About these data: all values are estimated by a machine-learned model of the named method and are neither calculated nor measured. Some random noise has been added.

The entry for Sb on Si's site next to interstitial Cr in diamond cubic Si (Fd-3m) records the estimated HSE binding energy for neutral pair from neutral constituents (energy released on pairing) as 0.2 eV.
Entry for Ni3Ge on germanium (111) with the Ru_i defect at the interface (remark: an idealized interface): estimated r²SCAN energy of segregation (dopant at the optimal interface site minus dopant in the semiconductor) = -2.4 eV.
In the case of Al on Ge's site next to interstitial vanadium in rutile GeO2 (P42/mnm), the binding energy (positive if they attract) (between neutral defects) from estimated HSE is 3.8 eV.
For the complex formed by a silver substitutional on zirconium and a copper substitutional on zirconium in ZrSiO₄ (I4₁/amd, no. 141), estimated HSE gives the pairing energy (neutral defects, positive if bound) as 0.8 eV.
For the pair binding energy (neutral pair from neutral constituents, isolated defects minus complex) for the Mn_i–Ag_Ga center in zinc-blende gallium monoarsenide, the estimated HSE value is 2.01 eV.
The estimated HSE data give the binding energy (positive if they attract) (between neutral defects) for As on Si's site next to La on Si's site in 4H-SiC (P63mc) as about 2.6 eV.
Q: What is the estimated r²SCAN separation energy per unit area (after relaxation, impurity kept on the side that minimizes the energy) for an interface holding 11.2 B atoms per square nanometre between Cu3Au (111) and calcium fluoride (111) (fluorite type) (remark: not checked against measurements)? A: 0.3 J/m^2.
The estimated HSE prediction for the full dissociation energy (cost of separating the cluster into a vacancy and individual dopants, all neutral) of the Zn2BV complex in diamond-cubic Ge (No. 227) is 2.4 eV.
For a system consisting of AgMg (110) bonded to cobalt disilicide (111) (fluorite type) with C impurities at 6.6e14 cm⁻² in between (remark: this method has passed no lab check, and failed one on pairs that react), the estimated r²SCAN+rVV10 relaxed work of adhesion is about 1.1 J/m^2.
Property: interfacial segregation energy; system: the F interstitial at the plane of contact between CuGa2 (relaxed from COD 1524302) and silicon (111) (remark: an idealized interface); estimated r²SCAN value: -1.0 eV.
Within estimated HSE, the binding energy Eb (> 0 is attractive) for neutral pair from neutral constituents for the Cd-Na pair (Cd_B–Na_B) in cubic boron monoarsenide (F-43m) comes to 1.1 eV.
When one As atom in place of a host Si atom sitting between the niobium digermanide film and the silicon (111) surface (remark: an idealized interface) is treated with estimated r²SCAN, the interface segregation energy is about -1.07 eV.
